Compound  Space group  Theory  R(450 nm) [%]
Sc3TaC4  Immm  ML-r2SCAN  38.7
Sr₂Pt₂Si₃  C2/m  ML-r2SCAN  42.1